Rough figures, taken from calculations and perturbed at random.

We consider a substitutional antimony impurity at the a-Ti0.50(Si,Ge)0.50-on-Si0.5Ge0.5 contact (sample 2, atomic plane 5, Si site 1, first shell of 2 Ge and 2 Si), for which the approximate r2SCAN (VASP, relaxed, spin orbit: False) shift of the electron barrier is -0.84 eV.
For the conduction offset (film less substrate) for the orthorhombic Ba3P4(110)/rhombohedral CuGaO2(01-12) heterojunction, the approximate r2SCAN+rVV10 with HSE06 band edges value is about -0.04 eV.
Checked the approximate hybrid DFT (HSE06) segregation energy (from the interior of GaN) for manganese substituted for aluminum or gallium at the interface between Al0.25Ga0.75N and the GaN(0001) substrate (2.85×10¹⁴ per cm²) and got about -0.01 eV.
The approximate DFT (r2SCAN) functional places the upper bound on the migration barrier (in all three dimensions) for Ga hopping between interstitial positions in wurtzite aluminum nitride (P6_3mc, hexagonal, q = +3) at 2.15 eV.
As for the (As_{N} + V_{N}) complex in wurtzite gallium nitride, the metastable transition level above valence band (+2/+1) with approximate hybrid DFT (HSE06) comes out at about 0.08 eV.
The approximate DFT (r2SCAN) lowest energy found relative to the nearest pair (charge 0, 3.85 Å apart) for La on Al's site next to Y on Al's site in alpha-Al2O3 (R-3c) is 0.7 eV.
Density functional theory with approximate hybrid DFT (HSE06) puts the binding energy (positive if they attract) (B_Si(0) + Si_N(+2) → B_Si–Si_N(+2)) for the (B_{Si} + Si_{N}) complex in beta-silicon nitride (remark: B_Si–Si_N can rearrange into a lower defect) at about 3.99 eV.
For the work of separation for Pmn21 Cu2CdSiSe4(010) on P-3m1 Mg3Sb2(10-11), the approximate r2SCAN+rVV10 value is about 0.45 J/m².
The approximate hybrid DFT (HSE06) functional places the binding energy (positive if they attract) (between neutral defects) for interstitial C next to interstitial N in 4H-SiC (P63mc) (remark: N_i can rearrange into a lower defect) at about 3.9 eV.
